Surrogate-model predictions

crystal  functional  remark  work of separation [J/m²]
Li(111)/MgI2(0001)  surrogate r2SCAN+rVV10  this method failed a lab check: work of separation  0.24
HgCdTe2(100) [zincblende (110)]/AlInP2(112) [zincblende (110)]  surrogate r2SCAN+rVV10  -  0.63